According to an ML model of a dielectric-dependent hybrid + spin-orbit coupling, the junction between KTa0.75Sb0.25O3 and PbSn0.25Ti0.75O3, (001) orientation, at the in-plane lattice constant of LaGaO3 (remark: this method failed a lab check) has a ΔEv (KTa0.75Sb0.25O3 relative to PbSn0.25Ti0.75O3) of -1.5 eV. According to an ML model of a dielectric-dependent hybrid + spin-orbit coupling, the junction between β-Al1.25Ga0.75O3 and β-In0.25Ga1.75O3, (010) orientation, at the in-plane lattice constant of β-Al1.25Ga0.75O3 (remark: this method failed a lab check) has a ΔEv (β-Al1.25Ga0.75O3 relative to β-In0.25Ga1.75O3) of -0.1 eV. At the ML model of a dielectric-dependent hybrid + spin-orbit coupling level, YGa0.75Sc0.25O3/LaAl0.75Ga0.25O3 on BiIn0.75Sc0.25O3(001) (remark: this method failed a lab check) shows a ΔEv (YGa0.75Sc0.25O3 relative to LaAl0.75Ga0.25O3) of -0.1 eV. According to an ML model of a dielectric-dependent hybrid + spin-orbit coupling, the junction between K0.5Ag0.5Ta0.5Nb0.5O3 and Ba0.5Pb0.5Hf0.75Ge0.25O3, (001) orientation, at the in-plane lattice constant of PbHfO3 (remark: this method failed a lab check) has a ΔEv (K0.5Ag0.5Ta0.5Nb0.5O3 relative to Ba0.5Pb0.5Hf0.75Ge0.25O3) of -0.1 eV.